These calculated values have been blurred a little, so none is exact.

Using approximate r2SCAN, we find that the ΔE relative to the closest pair (lowest found, q = 0, d = 3.42 Å) for a Si–N defect pair (Si<sub>Al</sub>–N<sub>O</sub>) in theta-Al<sub>2</sub>O<sub>3</sub> is about 0.84 eV.
For Al<sub>0.5</sub>Ga<sub>0.5</sub>As on GaAs(001) with Cl incorporated interstitially at the interface (1.56×10¹⁴/cm²), we find the approximate HSE06 band offset shift (Al<sub>0.5</sub>Ga<sub>0.5</sub>As − GaAs) to be 0.1 eV.
Checked the approximate r2SCAN pairing energy (Ta<sub>W</sub> (q = -1) + V<sub>S</sub> (q = 0) -> (Ta<sub>W</sub>-V<sub>S</sub>) (q = -1), positive means attraction) for Ta on W's site next to a vacancy of S in 2H-WS2 (P63/mmc) and got 0.2 eV.
The approximate HSE06 data give the E<sub>m</sub> (3D) for interstitial Cl diffusion in rhombohedral LaAlO<sub>3</sub> (q = +1) as 2.00 eV.
This section concerns P2<sub>1</sub>/c La<sub>2</sub>Si<sub>2</sub>O<sub>7</sub>(001) contacted by C2/m Ta<sub>2</sub>Te<sub>3</sub>(20-1) (remark: this method failed a lab check: a barrier's change between two metals on one substrate), whose n-type Schottky barrier in approximate r2SCAN+rVV10 with HSE06 band edges is about 4.77 eV.
With the approximate HSE06 functional, the pairing energy (Ba<sub>Hf</sub> (q = -2) + Ca<sub>Hf</sub> (q = -2) -> (Ba<sub>Hf</sub>-Ca<sub>Hf</sub>) (q = -4), positive means attraction) for a Ca–Ba defect pair (Ca<sub>Hf</sub>–Ba<sub>Hf</sub>) in m-HfO<sub>2</sub> works out to about -0.8 eV.
The value we adopt for the approximate r2SCAN+rVV10 with HSE06 band edges conduction-band offset (ZrO<sub>2</sub> minus SrH<sub>2</sub>) of a P2<sub>1</sub>/c ZrO<sub>2</sub>(111)/Pnma SrH<sub>2</sub>(001) stack is about 0.09 eV.
The approximate r2SCAN+rVV10 with HSE06 band edges functional places the conduction-band offset (AlAs minus Ga<sub>7</sub>Te<sub>10</sub>) for F-43m AlAs(110) on R32 Ga7Te10(01-12) at about 0.0 eV.
According to approximate r2SCAN, the E<sub>m</sub> (3D) for diffusion of N-site As via N vacancies in zinc-blende BN (q = +1) equals 7.9 eV.
The short answer is that the approximate dielectric-dependent hybrid + SOC valence-band offset (SrSnO<sub>3</sub> minus Ba<sub>0.5</sub>Pb<sub>0.5</sub>SnO<sub>3</sub>) for the SrSnO<sub>3</sub>/Ba<sub>x</sub>Pb<sub>1−x</sub>SnO<sub>3</sub> (x = 0.5) heterojunction on PrScO<sub>3</sub>(001) is -0.50 eV.
The predicted E<sub>m</sub> (3D) for P migration by the interstitial mechanism in Y3Al5O12 (Ia-3d, garnet, charge -1) (remark: In r2SCAN a form with the displaced host atom further from the guest, or the host further rearranged, lies up to 0.3 eV below the lowest compact form), using approximate HSE06, is about 0.2 eV.
The valence-band offset (Mg<sub>4</sub>Nb<sub>2</sub>O<sub>9</sub> minus AlN) for P-3c1 Mg4Nb2O9(0001) on P63mc AlN(10-10), according to approximate r2SCAN+rVV10 with HSE06 band edges, is -1.8 eV.
In the case of a C–Au defect pair (C<sub>i</sub>–Au<sub>Si</sub>) in Si-I (remark: Au_Si–C_i(-1) can rearrange into a lower defect; Au_Si–C_i can rearrange into a lower defect), the E<sub>c</sub> − ε(0/-) from approximate HSE06 is about 0.44 eV.
For a system consisting of a Pnna SnWO<sub>4</sub>(010)/P2/c NiWO<sub>4</sub>(120) stack, the approximate r2SCAN+rVV10 with HSE06 band edges conduction-band offset (SnWO<sub>4</sub> minus NiWO<sub>4</sub>) is about -0.80 eV.
As for substitutional Ga on Si site 1 (1 Ge and 3 Si neighbors) in layer 4 of the a-Ti<sub>0.33</sub>(Si,Ge)0.67/Si<sub>0.5</sub>Ge<sub>0.5</sub> interface (sample 4), the bulk-to-site segregation energy with approximate r2SCAN (VASP, unrelaxed) comes out at -0.6 eV.
Here the conduction-band offset (β-AlGaO<sub>3</sub> minus β-Ga<sub>2</sub>O<sub>3</sub>) for the β-Ga<sub>2</sub>O<sub>3</sub>/β-AlGaO<sub>3</sub> heterojunction on β-Al<sub>0.75</sub>Ga<sub>1.25</sub>O<sub>3</sub>(001) is given by approximate dielectric-dependent hybrid + SOC as 0.8 eV.
Approximate HSE06 impurity energy in bulk germanium relative to bulk silicon for an interfacial Be_Ge or Be_Si defect in the Ge/Si(001) heterostructure (1.69×10¹⁴/cm²): -1.42 eV.
